# Approximate values from a learned model for possibly hypothetical materials

[ML-HSE06 + spin-orbit coupling] In0.1875Al0.3125Ga0.5N–Ga0.5Al0.5N heterointerface, coherently strained to (0001)-oriented Al0.375Ga0.625N (remark: this method failed a lab check): VBM of In0.1875Al0.3125Ga0.5N relative to Al0.5Ga0.5N = 0.40 eV
[ML-HSE06] KGeI3 in R3m: estimated bandgap = 1.28 eV
[ML-r2SCAN] tetragonal Na2Sr(O2)2 in I-42d, no. 122: electronic part of the relative permittivity (εel) = 2.75
[an ML model of the study of a defect (r2SCAN+rVV10, against HSE06's band edges, with one trapped carrier's self-interaction removed)] tetragonal DyAsO4 in I4_1/amd, no. 141, Al(As) center (remark: further charges may be stable): defect formation enthalpy at mid-gap EF under the growth conditions most favourable to the defect = 1.62 eV
[ML-HSE06] glassy (SiO2)0.455(MgO)0.347(Al2O3)0.138(La2O3)0.06 (remark: a learned potential made the glass): estimated band gap Eg including band-tail states = 5.48 eV
[an ML model of a dielectric-dependent hybrid + spin-orbit coupling] CaSn0.5Ti0.5O3/YAlO3 on YAlO3(001) (remark: this method failed a lab check): CBM of YAlO3 relative to CaSn0.5Ti0.5O3 = 2.11 eV
[ML-r2SCAN+rVV10] Ba3Sn9Ge4Se20 in I4/mcm (remark: without LO-TO splitting): highest-frequency Γ mode without LO–TO splitting = 269 1/cm
[ML-r2SCAN] tetragonal TmNi2Si2 in I4/mmm, no. 139, neutral V(Tm) center, Tm-rich: energy of formation = 4.68 eV
[ML-r2SCAN+rVV10 with HSE06 band edges] C2/m NbAs2(001)/P4/nmm BaHI(001) Schottky contact (remark: this method failed a lab check): ΦBn = 1.02 eV
[ML-r2SCAN+rVV10 with HSE06 band edges] Pm-3m PrHg(100)/Pnma Sb2Se3(100) Schottky contact (remark: this method failed a lab check; 4f levels left out): ΦBn = 0.39 eV
[ML-r2SCAN] Tl solute in Ir at 750 K: GB segregation free energy = -1.12 eV
[ML-r2SCAN with HSE06 band edges] VN/ZnO(10-10) interface (remark: this method failed a lab check): ΦBn = -0.07 eV
[ML-HSE06 + spin-orbit coupling] Zn0.875Cd0.125O–Ga0.8125Al0.1875N heterointerface, coherently strained to (0001)-oriented GaN (remark: this method failed a lab check): VBM of Cd0.125Zn0.875O relative to Al0.1875Ga0.8125N = 0.30 eV
[ML-r2SCAN+rVV10] NiAl(110)/wolframite-type InTaO4(010) (remark: this method failed a lab check): work of separation = 1.49 J/m2
[ML-r2SCAN+rVV10] I4_1/amd Sn(100)/P-6m2 WN(10-10) interface (remark: this method failed a lab check): work of separation = 0.80 J/m2
[ML-r2SCAN] orthorhombic LaMg2Pt in Cmm2, no. 35, (100) surface: WF = 3.20 eV
[ML-r2SCAN] monoclinic KYW2O8 in C2/m, no. 12, at 300 K: κ_lat without phonon-isotope scattering = 2.66 W m⁻¹ K⁻¹
[ML-HSE06 + spin-orbit coupling] Ge0.4375Si0.5625–Ge0.21875Si0.78125 heterointerface, coherently strained to (001)-oriented Si0.5Ge0.5 (remark: this method failed a lab check): VBM of Si0.5625Ge0.4375 relative to Si0.78125Ge0.21875 = 0.12 eV
[ML-PBEsol+U] triclinic Sr2Rh7O18 in P-1, no. 2 (remark: without LO-TO splitting): highest-frequency Γ mode without LO–TO splitting = 700 1/cm
[ML-HSE06] tetragonal Ca4As2Se in I-42d, no. 122: estimated bandgap = 2.29 eV
[ML-r2SCAN] triclinic MnTl2V2Ni3W16 in P1, no. 1: formation energy from the elements = 0.10 eV per atom
[ML-HSE06] Y4N2Te3 in Pnma: electronic part of the relative permittivity (εel) = 7.55
[ML-r2SCAN] cubic Na6OSI2 in Fm-3m, no. 225, (221) surface: ionisation energy = 3.84 eV
[ML-HSE06+D3] SnS15O32 in Cm: formation energy from the elements = -0.95 eV per atom
[ML-r2SCAN] cubic Pd2HfAl in Fm-3m, no. 225, single Al ↔ Pd site swap, charge: 0: ΔE for site exchange of a nearby atom pair = 1.28 eV
[ML-HSE06] rhombohedral BaSr2As2O8 in R-3m, no. 166: electronic part of the relative permittivity (εel) = 3.13
[ML-r2SCAN] hexagonal LiTcO4·3H2O in P6_3mc, no. 186, (10-10) surface: surface formation energy = 0.22 J/m2
[ML-r2SCAN, from the Fermi surface] hexagonal GaAs2C in P6_3/mmc, no. 194: mean plasma energy ħω_p = 4.42 eV
[ML-HSE06] NaMo(SO4)2 in P-3, (10-10) surface, from the bulk band edges: ionisation energy = 7.83 eV
[ML-r2SCAN] hexagonal Ru4Sn3Te in P6_3/mmc, no. 194: formation energy from the elements = 0.00 eV per atom
[ML-r2SCAN] cubic BaRhGa in P2_13, no. 198: estimated bandgap = 0.00 eV
[ML-r2SCAN] tetragonal Ca7Fe3B2C2 in P4/mbm, no. 127: electrical resistivity at 300 K = 59 micro-ohm cm